About these data: all values are estimated by a machine-learned model of the named method and are neither calculated nor measured. Some random noise has been added.

With the ML-HSE06 functional, the binding energy (positive if they attract) (between neutral defects) for a lanthanum–zirconium defect pair (La_Si–Zr_Si) in Si works out to 2.9 eV.
The ML-HSE06 result for the E_bind (neutral defects, > 0 is attractive) of the complex formed by a substitutional P impurity at the O site and a vacant O site in o-HfO2 (Pca21) is about 3.8 eV.
The pair binding energy for neutral pair from neutral constituents (positive = bound) obtained with ML-HSE06 for a pair made of an Al atom occupying a W lattice site and a Zr atom occupying a W lattice site in 2H-WSe₂ (P6₃/mmc) is 0.6 eV.
Going by ML-r²SCAN, the relaxed film-substrate work of separation for yttrium fluoride (010) covered first with O impurities at 4.8e14 cm⁻² and then with molybdenum(110) (remark: not checked against measurements) should be about 0.4 J m-2.
For the work of separation after relaxation for rhenium(0001) in contact with Hf-terminated strontium hafnate (010) across an interface containing 1.2e15 Mn atoms per square centimetre (remark: not checked against measurements), the ML-r²SCAN value is 2.5 J m-2.
Method: ML-r2SCAN+rVV10; property: relaxed film-substrate work of separation; structure: an overlayer of Pt3Sn(111) on yttrium disilicate (110) with F at a coverage of 0.71 ML at the buried interface (remark: this method failed a lab check: a work of adhesion's change between two substrates); value: 1.5 J m-2.
Checked the ML-r²SCAN relaxed film-substrate work of separation for BaO-terminated barium titanate (001) coated with niobium(110), with 5.3 atoms of N per square nanometre at the boundary (remark: not checked against measurements) and got 1.1 J m-2.
According to ML-r²SCAN, the minimum segregation energy (interface minus semiconductor interior, at the most favourable site) for a single W interstitial at the junction of Hf5Ge3 (Mn5Si3 type) and SiGe(001) (remark: an idealized interface) equals -2.6 eV.
The binding energy (positive if they attract) (between neutral defects) obtained with ML-HSE06 for a Na–P defect pair (Na_i–P_Ga) in zinc-blende gallium arsenide is 0.3 eV.
If ML-r²SCAN is used for the silver(111)/Hf-terminated hafnium diboride (0001) junction incorporating C at 11.8 atoms per nm² (remark: not checked against measurements), the resulting interfacial work of separation is 1.6 J m-2.
For reference, the ML-HSE06 E_b (neutral pair from neutral constituents, energy cost of separating the pair) for a vacancy of Si next to Y on Si's site in α-quartz SiO2 (P3221) is 3.7 eV.
The value we adopt for the ML-r²SCAN dopant segregation energy (positive if the dopant prefers the semiconductor interior to every interface site) of the C_i defect at an interface site in the YIn/germanium(110) stack (remark: an idealized interface) is -2.6 eV.
Based on ML-r²SCAN, the segregation energy (dopant energy at the best interface site minus that inside the semiconductor) for Zn on a host lattice site at the interface of tantalum digermanide on silicon(110) (remark: an idealized interface) is estimated at -2.2 eV.
The entry for Ge on Zn's site next to Se on Te's site in ZnTe (F-43m) records the ML-HSE06 binding energy (positive if they attract) (between neutral defects) as 0.53 eV.
Estimated pair binding energy for neutral defects (isolated defects minus complex) for the sodium–beryllium complex (NaSi–BeSi) in Si (ML-HSE06): 1.8 eV.
For the binding energy (positive if they attract) (between neutral defects) of Sr on Mo's site next to Te on S's site in 2H-MoS2 (P63/mmc), ML-HSE06 yields about 0.6 eV.
The ML-r²SCAN segregation energy (best interface site versus semiconductor bulk, negative values favour pile-up) for a substitutional Zn atom at the boundary between germanium(001) and a film of pentatitanium trisilicide (Mn5Si3 type) (remark: an idealized interface) is -1.04 eV.
